Rough figures, taken from calculations and perturbed at random.

The value we adopt for the approximate r2SCAN grain boundary segregation energy for the lowest-energy site of Se in Mo at 750 K is -2.2 eV.
The approximate r2SCAN functional places the grain boundary segregation energy for the lowest-energy site for N in Ru at 400 K at about -1.9 eV.
Property: grain boundary segregation energy for the lowest-energy site; system: Al in Mo at 650 K; approximate r2SCAN value: -0.24 eV.
The grain boundary segregation energy for the lowest-energy site obtained with approximate r2SCAN for the Si impurity in Pd at T = 400 K is about -1.8 eV.
Approximate r2SCAN | the Bi impurity in Ag at T = 500 K | grain boundary segregation energy for the lowest-energy site | -0.67 eV
For the Cl impurity in Au at T = 400 K, the grain boundary segregation energy for the lowest-energy site expected from approximate r2SCAN is -0.8 eV.
Turning to the Ru impurity in Pd at T = 800 K, the approximate r2SCAN grain boundary segregation energy for the lowest-energy site amounts to -0.61 eV.
With the approximate r2SCAN functional, the grain boundary segregation energy for the lowest-energy site for I in Pd at 600 K works out to -0.84 eV.
For Li in Ag at 500 K, the approximate r2SCAN grain boundary segregation energy for the lowest-energy site is -0.36 eV.
Note that the approximate r2SCAN grain boundary segregation energy for the lowest-energy site for F in Pt at 600 K is -0.9 eV.
The approximate r2SCAN grain boundary segregation energy for the lowest-energy site for the Sb impurity in Al at T = 400 K is -0.90 eV.
In approximate r2SCAN, the grain boundary segregation energy for the lowest-energy site associated with the W impurity in Ta at T = 500 K is -0.1 eV.
If you need the grain boundary segregation energy for the lowest-energy site for the Al impurity in Ir at T = 550 K, approximate r2SCAN gives -0.47 eV.
